Estimates, from a fitted model

Columns: ML-estimated fundamental band gap [eV]; ML-estimated atomic volume [Å³]; ML-estimated Debye temperature θ_D [K]; ML-estimated melting point [K]
Al5CsO8: 6.61 13.1 540 1982
CsGeCl1.53Br1.47: 2.76 34 150 591
TbSnSe4Hg: 1.48 27 170 1121
MgCu2SnTe4 (I-4): 0.91 29 210 986
AsSBr: 2.40 26 160 473
ZnAgP: 0.81 17.2 280 1155
V3BiW3O18: 2.33 14.0 320 1155
Ag2GeS2.2Se0.8: 1.77 23 190 930
VB(MoO4)2: 1.26 11.6 480 1381
Sr3N2: 0.99 23 290 1527
Cs0.9In0.9Sn0.1Se2: 2.33 35 140 1065
K2NiIr2O8·2H2O: 0.95 12.2 280 838
Ba4Ge3S9I2: 2.78 30 200 1297
Ta7Mn3O19: 2.88 11.7 420 1999
MnH6C2SeCl3: 3.61 14.8 210 443
Sr2InRuO6: 1.57 13.1 410 1920
Pb9P0.25S15As3.75: 1.70 25 170 884
Ag2.94K0.06Hg2Cl7 (I4/mmm, tetragonal): 3.15 25 120 547
Eu2TeO6: 3.07 13.1 380 1837
Cs3Nb9(SeO8)4: 3.36 15.5 330 1286
BeSiO3: 8.68 10.3 850 1638
Ca0.9Cd0.1I2: 5.23 40 140 943
Ge0.4Mn0.6Al2PbS5: 2.37 23 260 1264
LaNO12V4: 2.48 14.6 340 1151